Machine-learning estimates for real and hypothetical materials (not first-principles results):

Within ML-r2SCAN with HSE06 band edges, the CaSi–GaN(0001) interface (remark: this method failed a lab check) is found to have an electron barrier of 0.43 eV. the a-HfO2/largely disordered IrPb interface, with 4.5 O/nm² at the interface was studied in ML-r2SCAN (remark: a learned potential made the glass; this method failed a lab check), where its effective work function equals 4.98 eV. Within ML-HSE06, a (110)-oriented surface of zincblende MgTe (from the bulk band edges) is found to have an ionization potential of 6.41 eV. Within ML-r2SCAN, MnInGe2Mo [No. 123] is found to have a plasma frequency of 3.20 eV. amorphous Hf56Sn44 oxide was studied in ML-r2SCAN (remark: a learned potential made the glass), where its static dielectric constant equals 16.8. Within ML-r2SCAN+rVV10 with HSE06 band edges, the interface between Nb(110) and scheelite-structured PbWO4(101) is found to have an electron barrier of 1.25 eV. Within ML-r2SCAN+rVV10, Re(0001) on Mg-ended KMgF3(001) (cubic perovskite structure) (remark: this method failed a lab check) is found to have a work of separation of 0.55 J/m². A neutral missing manganese atom in Ni3MnS4 [No. 215] (Mn-rich growth conditions) was studied in ML-r2SCAN+rVV10, where its formation energy equals 3.01 eV. Zn2MnTeO6 [No. 15] was studied in ML-r2SCAN+U, where its bulk modulus equals 144 GPa. RaSiN2 [P43212] was studied in ML-r2SCAN, where its electronic permittivity equals 5.12. LiAg3SnTe3 [No. 29] was studied in ML-r2SCAN+rVV10 (remark: without LO-TO splitting), where its highest zone-center phonon frequency equals 287 cm⁻¹. A (311)-oriented surface of LaAlO4 [No. 65] was studied in ML-r2SCAN, where its ionization potential equals 5.43 eV. Ac2AuO2 [No. 139] was studied in ML-r2SCAN, where its formation energy equals -2.70 eV per atom. A (001)-oriented surface of Ca8Pt2Ga [No. 1] was studied in an ML model of the study of adsorption in HSE06+D4 (starting from r2SCAN's structures), where its adsorption energy of H by HSE06+D4 equals -0.78 eV. Ag2BeGeSe4 [No. 121] was studied in ML-r2SCAN, where its formation energy equals -0.36 eV per atom. Within ML-r2SCAN+rVV10, the PdTe2/1L InSe contact is found to have a unrelaxed work of separation of 0.28 J/m². A substitutional bromine impurity at the selenium site in ScPSe3S [No. 2] was studied in ML-r2SCAN+rVV10 with HSE06 band edges (remark: further charges may be stable), where its transition level above valence band (+1/0) equals 1.23 eV. Within ML-r2SCAN+rVV10, CuAu(101) on Ti-ended Ti2AlN(0001) (211 MAX structure) (remark: this method failed a lab check) is found to have a work of separation of 4.30 J/m². Within ML-HSE06+SOC, the interface of Zn0.9375Cd0.0625S0.1875Se0.8125 with AlGaAs (Al fraction 0.75), strained to GaAs (001) (remark: this method failed a lab check) is found to have an electron barrier from the first layer into the second of 0.30 eV. Within ML-r2SCAN, the ScP–BeTe(001) interface is found to have an interface energy of 0.53 J/m². amorphous As27Si8Te65 was studied in ML-r2SCAN+D3 (remark: a learned potential made the glass), where its predicted gap without tail states equals 1.05 eV. Within ML-r2SCAN+rVV10 with HSE06 band edges, MgAl2O4(111) (Fd-3m) covered by HoMg(100) (Pm-3m) (remark: this method failed a lab check; 4f levels left out) is found to have an electron barrier of 1.60 eV. CaIn [No. 65] was studied in ML-r2SCAN, where its mean linear thermal expansion at 300 K equals 19.0 ppm/K. In0.3125Ga0.6875P/In0.5Al0.1875Ga0.3125P on GaAs(001) was studied in ML-HSE06+SOC (remark: this method failed a lab check), where its electron barrier from the first layer into the second equals 0.03 eV. Within ML-HSE06, antisite carbon on the hydrogen sublattice in C8H5NO [No. 14] (remark: further charges may be stable) is found to have a transition level above valence band (+1/0) of 1.33 eV. Within ML-r2SCAN+D3, a-SbTe3 (remark: a learned potential made the glass) is found to have a formation energy of 0.03 eV/atom. Within ML-r2SCAN, a (11-22)-oriented surface of Li8V2Cu6Te2Se3 [No. 162] is found to have a work function of 3.20 eV. Within ML-r2SCAN, MnTa on amorphous Al2O3 (remark: a learned potential made the glass) is found to have a unrelaxed work of separation of 2.81 J/m². A (104)-oriented surface of La2FeIrSi4 [No. 38] was studied in an ML model of the study of adsorption in HSE06 (starting from r2SCAN's structures), where its adsorption energy of CO by HSE06 equals -1.92 eV. Within ML-r2SCAN, KH3Cl4 [No. 167] is found to have a predicted band gap of 6.35 eV. the AuIn2(111)/1L MoS2 contact was studied in ML-r2SCAN+rVV10, where its unrelaxed work of separation equals 0.47 J/m². A (100)-oriented surface of Rb2PdH4 [No. 136] (from the bulk band edges) was studied in ML-r2SCAN+rVV10, where its ionization potential equals 4.77 eV.